# Machine-learning estimates for possibly hypothetical materials (not calculations)

Calculations on a-(ZrO2)0.476(Al2O3)0.19(SiO2)0.333 with ML-r²SCAN+rVV10 (remark: a learned potential made the glass) yield an E_form of -3.30 eV per atom.
Calculations on a film of Nb(110) on TiN(110) with ML-r²SCAN+rVV10 (remark: this method failed a lab check) yield a work of separation of 3.90 J m⁻².